This document contains no calculations or measurements, only machine-learned estimates of what each named method would give. Some random noise has been added.

For a system consisting of a single sulfur atom replacing Si sitting between the Ba0.8La0.2O1.1 film and the Si(100) surface (remark: an idealized interface; a learned potential made the glass), the surrogate r²SCAN segregation energy (energy change on moving the dopant from inside the semiconductor to its most stable interface site) is about -3.0 eV.
The surrogate HSE06 prediction for the complex binding energy (neutral pair from neutral constituents, isolated defects minus complex) of Cr on Si's site next to interstitial Cr in beta-Si3N4 (P63/m) is about 4.9 eV.
If you need the work of separation (relaxed separated slabs minus the joined interface, per unit area, with the impurity on its preferred side) for an interface holding 1/4 ML of manganese between Cu(001) and V2O5(001) (shcherbinaite type) (remark: this method failed a lab check: a work of adhesion's change between two substrates), surrogate r²SCAN+rVV10 gives about 1.66 J/m^2.
The surrogate HSE06 value of the total association energy (energy released when the vacancy and all dopants come together, all species neutral) for a vacant site bordered by one Ge and two Se in substitutional positions in diamond cubic Si (Fd-3m) is 6.0 eV.
